Machine-learning estimates, not calculations

crystal & method & remark & work of separation [J/m2] \\
\hline
NaTl-type LiGa(110)/tetragonal bismuth oxytelluride (103) interface & surrogate r2SCAN+rVV10 & this method failed a lab check: work of separation & 1.2 \\
CsCl-type NdHg(111)/cubic rubidium oxide (110) interface & surrogate r2SCAN+rVV10 & this method failed a lab check: work of separation & 1.2 \\